Wherever a method is named below, the value is a machine-learned estimate of what it would give, not a calculation or measurement. Some random noise has been added.

Here the bulk-to-interface segregation energy for the Sc_i defect at the buried interface of Lu5Si3 (relaxed from COD 7222809)-covered Si(001) (remark: an idealized interface) is given by ML-r2SCAN as -2.5 eV.
Within ML-r2SCAN, the bulk-to-interface transfer energy (dopant energy at the best interface site minus that in the semiconductor) for Pt at an interstitial site at the buried interface of ScCo-covered Si(110) (remark: an idealized interface) comes to -2.58 eV.
The ML-r2SCAN value of the energy of segregation (dopant at the optimal interface site minus dopant in the semiconductor) for Ga on a host lattice site at the interface between Cr3Si and Si(110) (remark: an idealized interface) is -0.56 eV.
As for In substituting for Ge at the interface of LaGe (relaxed from COD 7222537) on Ge(001) (remark: an idealized interface), the segregation energy per atom (most stable interface position minus a position inside the semiconductor) with ML-r2SCAN comes out at -0.76 eV.
Estimated segregation energy for N on the Ge sublattice at the interface that Ge(111) forms with Pt2Ge (remark: an idealized interface) (ML-r2SCAN): -0.6 eV.
[ML-r2SCAN] The segregation energy (best interface site versus semiconductor bulk, negative values favour pile-up) for an extra Cl atom between lattice sites at the buried interface of PdTe-covered Si(111) (remark: an idealized interface) is about -2.7 eV.
The ML-r2SCAN value of the segregation energy per atom (most stable interface position minus a position inside the semiconductor) for the Ru_i defect where Pd (fcc) meets SiGe(110) (remark: an idealized interface) is -2.8 eV.
ML-r2SCAN | the Ag3Sn (relaxed from COD 9011118)/Ge(001) heterointerface hosting Si on the Ge sublattice (remark: an idealized interface) | segregation energy | -0.27 eV
When a substitutional C atom placed at the Pt-on-Ge(111) interface (remark: an idealized interface) is treated with ML-r2SCAN, the segregation energy (negative when the best interface site is more stable than a site inside the semiconductor) is -0.7 eV.
Result for an interface between amorphous HfSiO4 and Si(001) containing an interstitial Au atom (remark: an idealized interface; a learned potential made the glass), ML-r2SCAN level, minimum segregation energy (interface minus semiconductor interior, at the most favourable site): -0.91 eV.
If ML-r2SCAN is used for interstitial Li located at the Ge(110)/Ru boundary (remark: an idealized interface), the resulting segregation energy (minimum dopant energy over interface sites minus its energy within the semiconductor) is about -1.06 eV.
According to ML-r2SCAN, the interfacial dopant segregation energy for an interstitial Ti atom at the interface of Si(001) with an overlayer of Hf4CuSi4 (remark: an idealized interface) equals about -2.53 eV.
The segregation energy that ML-r2SCAN assigns to the Yb3Ge5/Si(111) heterointerface hosting one Au atom in an interstitial position (remark: an idealized interface) is -1.6 eV.
Estimated interfacial segregation energy for the MoAl5 (relaxed from COD 1522874)/Ge(111) heterointerface hosting interstitial H (remark: an idealized interface) (ML-r2SCAN): -0.6 eV.
The value we adopt for the ML-r2SCAN best-site segregation energy (interface minus semiconductor interior) of an interstitial Cr atom at the interface that SiGe(001) forms with Ni3Ge (Cu3Au type) (remark: an idealized interface) is -2.0 eV.
Turning to Nb at an interstitial site at an interface site in the CaAl2/Si(111) stack (remark: an idealized interface), the ML-r2SCAN segregation energy (energy change on moving the dopant from inside the semiconductor to its most stable interface site) amounts to -0.8 eV.
